Surrogate-model predictions

| crystal | theory | remark | W_sep [J m-2] |
|---|---|---|---|
| tin(110) [I4₁/amd]/iron(II,III) oxide (100) [Fd3̄m] interface | ML-predicted r2SCAN+rVV10 | - | 1.04 |
| indium(110) [I4/mmm]/titanium trisulfide (001) [P2₁/m] interface | ML-predicted r2SCAN+rVV10 | this method failed a lab check: work of separation | 0.44 |
| molybdenum phosphide (101̄0) [P6̄m2]/SrCaGe(001) [Pnma] interface | ML-predicted r2SCAN+rVV10 | this method failed a lab check: work of separation | 1.74 |
| I4/mmm SrGa4(101) on Pnma SnSe(100) | ML-predicted r2SCAN+rVV10 | this method failed a lab check: work of separation | 0.83 |
| I4/mcm CuAl2(211) on Imm2 Cu2SnTe3(010) | ML-predicted r2SCAN+rVV10 | - | 1.07 |
| Hf₅Al₃N(0001) [P6₃/mcm]/rhenium(101̄0) [P6₃/mmc] interface | ML-predicted r2SCAN+rVV10 | - | 4.64 |
| dirhodium phosphide (111) [Fm3̄m]/SrZn₂P₂(0001) [P3̄m1] interface | ML-predicted r2SCAN+rVV10 | this method failed a lab check: work of separation | 2.28 |
| molybdenum disulfide (0001) [R3m]/SrAs(101̄0) [P6̄2m] interface | ML-predicted r2SCAN+rVV10 | - | 0.68 |
| zirconium dihydride (101) [I4/mmm]/dimolybdenum nitride (001) [I4₁/amd] interface | ML-predicted r2SCAN+rVV10 | - | 3.04 |
| FeCo(110) [Pm3̄m]/cesium oxide (0001) [R3̄m] interface | ML-predicted r2SCAN+rVV10 | this method failed a lab check: work of separation | 0.6 |
| yttrium disilicide (001) [I4₁/amd]/molybdenum diboride (101̄4) [R3̄m] interface | ML-predicted r2SCAN+rVV10 | - | 2.46 |
| barium bismuthate (010) [C2/m]/aluminum antimonide (110) [F4̄3m] interface | ML-predicted r2SCAN+rVV10 | - | 1.92 |